# Learned estimates of DFT results for real and hypothetical materials (not first-principles results)

| Crystal | Space group | Theory | Shear modulus of elasticity [GPa] |
|---|---|---|---|
| Mn2H5 | P4bm, No. 100 | ML-r²SCAN+U | 47.8 |
| Be4SiP4 | P-42m, No. 111 | ML-r²SCAN+rVV10 | 76 |
| Li3PtIn3O8 | C2/m, No. 12 | ML-DFT (r2SCAN) | 47.1 |
| Co11O19 | R3m, No. 160 | ML-r²SCAN+U | 70 |
| WIr8Hg | P-1, No. 2 | ML-DFT (r2SCAN) | 123 |
| CdRu(PO4)2 | C2/m, No. 12 | ML-DFT (r2SCAN) | 49 |
| Mg3Bi2 | Ia-3 | ML-DFT (r2SCAN) | 18.5 |
| In9Fe20Au6 | Pnma, No. 62 | ML-DFT (r2SCAN) | 38.1 |